Machine-learning estimates, not calculations

An aluminum atom occupying a silicon site next to tellurium substituting for oxygen in hafnon, HfSiO4 was studied in estimated HSE06, where its complex binding energy for total charge +5 equals 3.09 eV.
A Ca vacancy beside a S atom occupying a F site in fluorite CaF2 was studied in surrogate HSE06 (remark: shallow levels aren't counted), where its +4/+3 level relative to the VBM equals 0.74 eV.
As on the Si site beside an Al atom occupying a Si site in zinc-blende SiGe (an ordered alloy) was studied in estimated HSE06, where its defect-pair binding energy for Al_Si(-1) + As_Si(+1) → Al_Si–As_Si(0) equals 0.3 eV.
Cu at a Zn site next to P at a Se site in zinc-blende ZnSe was studied in surrogate HSE06, where its binding energy for Cu_Zn(0) + P_Se(+1) → Cu_Zn–P_Se(+1) equals 0.6 eV.